Neural-network predictions for real and hypothetical materials (not calculations)

ML-DFT-r2SCAN gives In$_2$UO$_6$ in P321 (temperature: 300) a κ$_L$ (avg., isotopically pure, 300 K, r2SCAN-BTE) of 4.7 W m⁻¹ K⁻¹. ML-DFT-r2SCAN predicts that La4GaCoO9 in I4mm (at 300 K) has a κ$_{lat}$ without phonon-isotope scattering of 3.07 W m⁻¹ K⁻¹. ML-r²SCAN+rVV10 predicts that AlSbO$_3$ in P2$_1$/c (temperature: 300) has a κ$_L$ (avg., isotopically pure, 300 K, r2SCAN-BTE) of 5.4 W m⁻¹ K⁻¹. ML-DFT-r2SCAN gives LiAg$_3$B$_4$Se$_8$ in P$\bar{1}$ (absolute temperature 300 K) a κ$_{lat}$ without phonon-isotope scattering of 0.43 W m⁻¹ K⁻¹. ML-DFT-r2SCAN predicts that LuPtF7 in P21/c (at 300 K) has a κ$_{lat}$ without phonon-isotope scattering of 2.33 W m⁻¹ K⁻¹. ML-r²SCAN+rVV10 predicts that KSmSe$_2$ in R$\bar{3}$m (absolute temperature 300 K) has a κ$_{lat}$ without phonon-isotope scattering of 4.2 W m⁻¹ K⁻¹. ML-DFT-r2SCAN gives La$_4$U$_2$Mn$_2$SO$_{18}$ in P$\bar{1}$ a κ$_L$ (avg., isotopically pure, 300 K, r2SCAN-BTE) of 2.13 W m⁻¹ K⁻¹. ML-r²SCAN+U predicts that SrMgCoF$_6$ in P$\bar{3}$1c (absolute temperature 300 K) has a κ$_{lat}$ without phonon-isotope scattering of 3.8 W m⁻¹ K⁻¹. ML-DFT-r2SCAN gives Y2Ge2O7 in P21/m a κ$_L$ (avg., isotopically pure, 300 K, r2SCAN-BTE) of 6.1 W m⁻¹ K⁻¹. ML-DFT-r2SCAN gives Sr$_4$Al$_6$Po$_{12}$S in I$\bar{4}$3m (absolute temperature 300 K) a κ$_{lat}$ without phonon-isotope scattering of 0.41 W m⁻¹ K⁻¹. ML-r²SCAN+U gives Rb$_3$CdNp$_2$O$_9$ in P2$_1$ (absolute temperature 300 K) a κ$_{lat}$ without phonon-isotope scattering of 1.52 W m⁻¹ K⁻¹. ML-DFT-r2SCAN gives In2GeSe in I-42d (at 300 K) a κ$_{lat}$ without phonon-isotope scattering of 6.4 W m⁻¹ K⁻¹. ML-r²SCAN+rVV10 gives WNCl$_3$ in P$\bar{1}$ (absolute temperature 300 K) a κ$_{lat}$ without phonon-isotope scattering of 1.32 W m⁻¹ K⁻¹. ML-r²SCAN+U predicts that NiGeTeS$_6$ in P$\bar{3}$1c (absolute temperature 300 K) has a κ$_{lat}$ without phonon-isotope scattering of 6.6 W m⁻¹ K⁻¹. ML-DFT-r2SCAN predicts that Al2GeS4 in C2/m has a κ$_L$ (avg., isotopically pure, 300 K, r2SCAN-BTE) of 2.39 W m⁻¹ K⁻¹. ML-DFT-r2SCAN predicts that SnAs$_4$Se$_7$ in P$\bar{3}$m1 has a κ$_L$ (avg., isotopically pure, 300 K, r2SCAN-BTE) of 1.20 W m⁻¹ K⁻¹.